According to ML-r2SCAN, SnPd3W4 [P4/nmm] has a lowest plasmon energy of 17.7 eV. At the ML-r2SCAN level, amorphous Al–Ta–Ti (41 at.% Al, 35 at.% Ta and 24 at.% Ti) (remark: a learned potential made the glass) shows an average bond distance of 2.892 angstrom. According to ML-r2SCAN, Rh12La2P7 [P-6, #174] has a smallest principal plasma frequency of 1.37 eV. According to ML-r²SCAN+rVV10 with HSE06 band edges, cubic LaTe(100) on a tetragonal MgSiAs2(100) substrate (remark: this method failed a lab check) has a hole Schottky barrier of 1.07 eV. According to ML-r²SCAN+rVV10, the (010) facet of Ag2Se3O10 [Cmc21, #36] has an energy of occupied surface states above the valence band maximum of 0.252 eV. At the ML-r²SCAN+rVV10 level, a fcc Al(111)/monoclinic Pt3Si(110) junction shows a contact potential difference Φ(Al) − Φ(Pt3Si) of -1.32 eV. At the ML-r2SCAN level, ZnSbMn [P63/mmc, #194] shows an interband ε_2 at 0.5 eV of 49. At the ML-r²SCAN+U level, the (0001) facet of VGa2Cu3O6 [P63/mcm, #193] (from the bulk band edges) shows an E_vac − E_CBM of 3.43 eV.